Properties predicted by machine learning for possibly hypothetical materials:

We ran ML-r2SCAN+rVV10 with HSE06 band edges on Pna21 ZnGeN2(100) on I4/mmm Ca2ZnN2(001), fit 2 and found that its valence offset (film less substrate) is -0.86 eV.